Estimates for ideal, clean interfaces

Li(110)/YZn(100) interface by surrogate r2SCAN+rVV10 → work of separation per unit area 1.7 J m-2
Pd-terminated delafossite-structured PdCoO2(0001) with a Ba(110) overlayer by surrogate r2SCAN+rVV10 (remark: this method has passed no lab check, and failed one on pairs that react) → interface separation energy 2.9 J m-2
Ta2C(01-11)/LaS(100) interface by surrogate r2SCAN+rVV10 → work of separation per unit area 1.7 J m-2
VH2(111)/Co2Si(100) interface by surrogate r2SCAN+rVV10 → work of separation per unit area 3.5 J m-2
VTc(100)/PrPt2(100) interface by surrogate r2SCAN+rVV10 → work of separation per unit area 3.9 J m-2
P42/mnm GeO2(100) on P42/mnm ZnF2(100) by surrogate r2SCAN+rVV10 → work of separation per unit area 0.3 J m-2
SrPd5(0001)/TaSi2(0001) interface by surrogate r2SCAN+rVV10 → work of separation per unit area 4.4 J m-2
BaTe3(100)/SrMg2As2(0001) interface by surrogate r2SCAN+rVV10 → work of separation per unit area 0.6 J m-2
Ni3N(10-11)/YCu5(11-21) interface by surrogate r2SCAN+rVV10 → work of separation per unit area 3.7 J m-2
Ta2Se3(10-1)/Al(110) interface by surrogate r2SCAN+rVV10 → work of separation per unit area 0.8 J m-2
Ru(0001) on KCl(110) (rock salt structure) by surrogate r2SCAN+rVV10 (remark: this method failed a lab check: a work of adhesion's change between two substrates) → interface separation energy 0.6 J m-2
NiSi2(111)/Ag3AsS4(010) interface by surrogate r2SCAN+rVV10 (remark: this method failed a lab check: work of separation) → work of separation per unit area 1.4 J m-2
RuB2(001)/AlGaAs2(001) [zincblende (100)] interface by surrogate r2SCAN+rVV10 (remark: this method failed a lab check: work of separation) → work of separation per unit area 2.1 J m-2
WP2(010)/K2PtS2(011) interface by surrogate r2SCAN+rVV10 (remark: this method failed a lab check: work of separation) → work of separation per unit area 0.4 J m-2
ZrO2-terminated cubic perovskite-structured BaZrO3(001) with a Ga(010) overlayer by surrogate r2SCAN+rVV10 (remark: this method failed a lab check: a work of adhesion's change between two substrates) → interface separation energy 0.8 J m-2
SmSF(001)/perovskite CaSnO3(010) interface by surrogate r2SCAN+rVV10 → work of separation per unit area 1.5 J m-2
YGe(010)/KAs(010) interface by surrogate r2SCAN+rVV10 (remark: this method failed a lab check: work of separation) → work of separation per unit area 0.3 J m-2
Cd(0001) on TiSi-ended Ti5Si3(0001) (Mn5Si3 structure) by surrogate r2SCAN+rVV10 (remark: this method has passed no lab check, and failed one on pairs that react) → interface separation energy 1.8 J m-2
Ru2Si(001)/InI(111) interface by surrogate r2SCAN+rVV10 (remark: this method failed a lab check: work of separation) → work of separation per unit area 1.3 J m-2
BaSe(100)/GaO2H(100) interface by surrogate r2SCAN+rVV10 → work of separation per unit area 0.6 J m-2
Pd(111)/CuAu(001) interface by surrogate r2SCAN+rVV10 → work of separation per unit area 3.8 J m-2
SrHg(100)/ZnIn2Se4(100) interface by surrogate r2SCAN+rVV10 (remark: this method failed a lab check: work of separation) → work of separation per unit area 1.8 J m-2
Pm-3m SmRh(111) on P63/mmc Ta3AlC2(0001) by surrogate r2SCAN+rVV10 → work of separation per unit area 4.1 J m-2
AcH2(111)/MoSi2(110) interface by surrogate r2SCAN+rVV10 → work of separation per unit area 2 J m-2